{"formula": "ZrNb3N4", "sg": "R-3m, #166", "case": "(11-20)-oriented surface", "xc": "an ML model of the study of adsorption in HSE06+D4 (starting from r2SCAN's structures)", "adsorption energy of H by HSE06+D4 [eV]": -0.8}
{"formula": "Hf2Sc3PtC3", "sg": "R3m, #160", "xc": "ML-r2SCAN", "formation energy [eV per atom]": -0.9}
{"formula": "Mg8Ni3CdY3Te6", "sg": "P3m1, #156", "case": "(01-12)-oriented surface", "xc": "ML-RPBE", "adsorption energy of Cl by RPBE [eV]": -2.0}
{"formula": "LaV3O9", "sg": "P21/m, #11", "case": "(10-2)-oriented surface, from the bulk band edges", "xc": "ML-HSE06", "ionization energy [eV]": 8.8}
{"formula": "Be12Si2Sn3N14", "sg": "Cmcm, #63", "xc": "ML-HSE06", "estimated band gap [eV]": 2.6}
{"formula": "1L-GaS on a Ti(10-10) electrode", "xc": "ML-r2SCAN+rVV10 with HSE06 band edges", "remark": "this method failed a lab check", "electron barrier [eV]": 1.7}
{"formula": "melt-quenched amorphous tantalum-arsenic-selenium-sulfur (25 at.% Ta, 21 at.% As, 36 at.% Se and 18 at.% S)", "xc": "ML-r2SCAN with HSE06's shift", "remark": "a learned potential made the glass; this method failed a lab check", "estimated Tauc gap [eV]": 1.8}
{"formula": "Ba2AgIn7", "sg": "P-4m2, #115", "xc": "ML-r2SCAN", "formation energy [eV per atom]": -0.5}